Surrogate-model predictions

Calculations on Li(110) grown on RuAs₂(101) with ML-predicted r2SCAN+rVV10 (remark: this method failed a lab check: work of separation) yield a work of separation of 2.31 J/m².
With ML-predicted r2SCAN+rVV10, we obtain for PtAl(110) grown on AlAs(110) (remark: this method failed a lab check: work of separation) a work of separation of 1.84 J/m².
Calculations on P4/nmm Ta2Se(001) on Cmcm BaPd(010) with ML-predicted r2SCAN+rVV10 yield a work of separation of 0.78 J/m².
Calculations on SmRh(100) grown on Bi₂Se₃(0001) with ML-predicted r2SCAN+rVV10 (remark: this method failed a lab check: work of separation) yield a work of separation of 2.31 J/m².
Calculations on TiRu(110) grown on CuInTe₂(110) with ML-predicted r2SCAN+rVV10 (remark: this method failed a lab check: work of separation) yield a work of separation of 2.21 J/m².
With ML-predicted r2SCAN+rVV10, we obtain for Pt₂B(0001) grown on ferroelectric orthorhombic HfO₂(110) (remark: this method failed a lab check: work of separation) a work of separation of 1.59 J/m².
Calculations on Cu(111)/IrSi(011) (MnP type) with ML-predicted r2SCAN+rVV10 (remark: this method has passed no lab check, and failed one on pairs that react) yield a work of separation of 3.15 J/m².
With ML-predicted r2SCAN+rVV10, we obtain for SrPd₅(0001) grown on ScSe(100) a work of separation of 2.67 J/m².